These calculated values have been blurred a little, so none is exact.

The (0/1-) thermodynamic transition level above the valence band edge that approximate DFT-HSE06 assigns to substitutional Ca on the Al site next to substitutional Ca on the Al site in aluminum nitride (AlN) is 0.93 eV.
The approximate DFT-HSE06 (0/1-) thermodynamic transition level above the valence band edge for substitutional N on the O site in zinc oxide (ZnO) is about 1.26 eV.
The (3+/1+) thermodynamic transition level above the valence band edge that approximate PBE0 assigns to substitutional S on the O site next to the Li interstitial in baddeleyite-type hafnia (remark: a level of S_O–Li_i may be missing) is 2.25 eV.
The (1-/2-) thermodynamic transition level above the valence band edge obtained with approximate PBE0 for Hf on Al's site next to La on Al's site in alpha-Al2O3 (R-3c) (remark: some electrons of Hf_Al–La_Al(-2) may be the host's own; the host may rearrange around Hf_Al–La_Al(-2)) is 8.3 eV.
If approximate DFT-r2SCAN is used for interstitial N next to interstitial N in gallium nitride (GaN), the resulting (2+/1+) thermodynamic transition level above the valence band edge is 0.8 eV.
With the approximate DFT-r2SCAN functional, the (2+/1+) thermodynamic transition level above the valence band edge for substitutional As on the Te site next to substitutional As on the Te site in cadmium telluride (CdTe) (remark: a lower state of As_Te–As_Te(+1) may be missing) works out to -0.3 eV.
Based on approximate DFT-r2SCAN, the (1+/0) thermodynamic transition level above the valence band edge for F on O's site next to a vacancy of Si in Si2N2O (Cmc21) (remark: the host may rearrange around F_O–v_Si(+1); the host may rearrange around F_O–v_Si(0)) is estimated at about 2.36 eV.
The entry for substitutional Al on the Si site next to the F interstitial in quartz (silica) (P3₂21) (remark: Al_Si–F_i(0) can rearrange into a lower defect; Al_Si–F_i can rearrange into a lower defect) records the approximate DFT-r2SCAN (0/1-) thermodynamic transition level above the valence band edge as about 1.45 eV.
Going by approximate DFT-r2SCAN, the (1+/0) thermodynamic transition level above the valence band edge for Zr vacancy in ZrSiO4 (I41/amd) (remark: the host may rearrange around v_Zr(+1); a lower state of v_Zr(+1) may be missing; the host may rearrange around v_Zr(0)) should be about -0.3 eV.
The approximate PBE0 number for the (1+/0) thermodynamic transition level above the valence band edge of substitutional Mg on the In site next to substitutional Si on the In site in bixbyite indium(III) oxide is about 1.2 eV.
In the approximate PBE0 description of Sc on Mg's site next to a vacancy of O in MgO (Fm-3m), the (1+/0) thermodynamic transition level above the valence band edge is 6.62 eV.
For a system consisting of substitutional Ta on the Hf site next to the O vacancy in ordered Hf₀.₅Zr₀.₅O₂ (Pc, ordered alloy), the approximate PBE0 (3+/1+) thermodynamic transition level above the valence band edge is 3.60 eV.
